Estimates from a network trained on simulations for materials that may not exist (not first-principles results).

Calculations on Ag/Rh site exchange in intermetallic RhAg₂Zn₃ (Cmmm) (charge: 0) with ML-DFT-r2SCAN yield a formation energy of a close antisite pair of 0.0 eV.

Calculations on S and Se on each other's sites in Sb16Se21S3 (P-1) (charge: 0) with ML-r2SCAN+rVV10 yield a formation energy of a close antisite pair of -0.1 eV.

With ML-DFT-r2SCAN, we obtain for Al/Mg site exchange in intermetallic MgNi₄Al₈ (I4/mmm) (charge: 0) a formation energy of a close antisite pair of 1.0 eV.

With ML-DFT-r2SCAN, we obtain for Fe and Th on each other's sites in Ba6Th3Al2Fe3Sn4 (I-4m2) (charge: 0) a formation energy of a close antisite pair of 2.2 eV.

Calculations on Se/Ge site exchange in Ge₃Se₇ (C222₁) (charge: 0) with ML-r2SCAN+rVV10 yield a formation energy of a close antisite pair of 2.9 eV.

Calculations on Al and In on each other's sites in Al13In4P17 (Imm2) (charge: 0) with ML-r2SCAN+rVV10 yield a formation energy of a close antisite pair of -0.1 eV.

With ML-DFT-r2SCAN, we obtain for Fe and Si on each other's sites in La2Fe3Si (Cm) (charge: 0) a formation energy of a close antisite pair of 0.7 eV.

Calculations on Cu and O on each other's sites in CuNi3O6 (R3) (charge: 0) with ML-DFT-r2SCAN yield a formation energy of a close antisite pair of 4.3 eV.

Calculations on Rh and V on each other's sites in Zr20Ta2V3Rh5 (R-3) (charge: 0) with ML-DFT-r2SCAN yield a formation energy of a close antisite pair of 0.1 eV.

Calculations on Au and La on each other's sites in La3AuCu4 (P4/mmm) (charge: 0) with ML-DFT-r2SCAN yield a formation energy of a close antisite pair of 1.7 eV.

Calculations on Au/Sn site exchange in intermetallic SrAu₂Sn₂ (P2₁/c) (charge: 0) with ML-DFT-r2SCAN yield a formation energy of a close antisite pair of 0.8 eV.

Calculations on C/Cd site exchange in CCd₂O₄ (I4/mmm) (charge: 0) with ML-r2SCAN+U yield a formation energy of a close antisite pair of 5.8 eV.